Formula; Method; Remark; Conduction band offset of the second layer with respect to the first layer [eV]
InxGa1−xAs (x = 0.5)/InxAl1−xAs (x = 0.875) interface, (110) orientation, at the in-plane lattice constant of InAs0.8125P0.1875; ML-HSE06 with spin–orbit coupling; this method failed a lab check; 0.21